Within ML-r2SCAN, Ba5LaW6 (Cmmm) is found to have a Drude plasma frequency of 2.49 eV. Within ML-r2SCAN, Ir1 Ni8 Pt2 Rh4 Y15 (#29) is found to have a Drude plasma frequency of 2.85 eV. Y3 Zn8 (#71) was studied in ML-r2SCAN, where its Drude plasma frequency equals 4.53 eV. Au8 Ca1 (#139) was studied in ML-r2SCAN, where its Drude plasma frequency equals 5.97 eV. Cr3GaB (Pm-3m) was studied in ML-r2SCAN, where its Drude plasma frequency equals 2.29 eV. NbTc4Ga (F-43m) was studied in ML-r2SCAN, where its Drude plasma frequency equals 4.23 eV. B2 Ga1 Ta5 (#140) was studied in ML-r2SCAN, where its Drude plasma frequency equals 3.11 eV. Ag1 Al4 Au1 Fe12 Ga3 (#164) was studied in ML-r2SCAN, where its Drude plasma frequency equals 4.67 eV. Au1 Ni2 Pd7 Sc6 (#221) was studied in ML-r2SCAN, where its Drude plasma frequency equals 4.42 eV. Within ML-r2SCAN, Ge2 La8 Y1 (#12) is found to have a Drude plasma frequency of 2.15 eV. Sr3Ge2In4 (C2/m) was studied in ML-r2SCAN, where its Drude plasma frequency equals 2.25 eV. Within ML-r2SCAN, HfZrSbAs (P-6m2) is found to have a r2SCAN plasma frequency of 2.39 eV. Ba16 Cu8 Ga21 Mg32 Zn3 (#8) was studied in ML-r2SCAN, where its Drude plasma frequency equals 2.14 eV. Ce1 Ge1 Pd2 (#62) was studied in ML-r2SCAN, where its Drude plasma frequency equals 1.67 eV. Fe2 Ge2 Ho1 (#139) was studied in ML-r2SCAN, where its r2SCAN plasma frequency equals 3.93 eV. Within ML-r2SCAN, Ni1 Pd5 (#65) is found to have a Drude plasma frequency of 5.76 eV. Cu1 Ni2 Ta1 (#123) was studied in ML-r2SCAN, where its Drude plasma frequency equals 5.31 eV. Within ML-r2SCAN, Pt1 Rh2 V1 (#38) is found to have a Drude plasma frequency of 4.00 eV. Within ML-r2SCAN, Ga9 Lu3 Pt2 (#44) is found to have a Drude plasma frequency of 3.45 eV. Cu4 Y1 (#139) was studied in ML-r2SCAN, where its Drude plasma frequency equals 6.08 eV. Ga1 La4 Zn2 (#166) was studied in ML-r2SCAN, where its Drude plasma frequency equals 2.77 eV. Within ML-r2SCAN, Ca7Pd4Sn13 (P4/m) is found to have a Drude plasma frequency of 2.84 eV. Within ML-r2SCAN, Bi11 Pb1 Zr20 (#38) is found to have a Drude plasma frequency of 2.08 eV. Within ML-r2SCAN, Ga1 K1 Si3 (#119) is found to have a Drude plasma frequency of 3.16 eV. Fe2 Ir1 Nb1 (#12) was studied in ML-r2SCAN, where its Drude plasma frequency equals 3.74 eV. In3 La2 Pt1 (#8) was studied in ML-r2SCAN, where its Drude plasma frequency equals 2.75 eV. Al1 Au4 Ca2 Zn3 (#115) was studied in ML-r2SCAN, where its Drude plasma frequency equals 5.30 eV. Cd1 Na1 Rb1 Sn1 (#216) was studied in ML-r2SCAN, where its Drude plasma frequency equals 1.02 eV. Within ML-r2SCAN+rVV10, Cr2 F6 Nb1 (#162) is found to have a Drude plasma frequency of 1.13 eV. Within ML-r2SCAN, Co23 In6 Ni2 Zr6 (#194) is found to have a Drude plasma frequency of 2.27 eV. TiTaWRu (Fmmm) was studied in ML-r2SCAN, where its Drude plasma frequency equals 5.35 eV. Within ML-r2SCAN, Ag2 Pt1 Y4 (#12) is found to have a Drude plasma frequency of 2.68 eV.